Ca8As5I (I-4) was studied in ML-r²SCAN+rVV10, where its bulk modulus equals 45 GPa.
The Mn(In) defect in InAlN₂ (Pmc2₁, no. 26) was studied in ML-DD-RSH-CAM (remark: further charges may be stable), where its transition level above valence band (0/-1) equals 1.7 eV.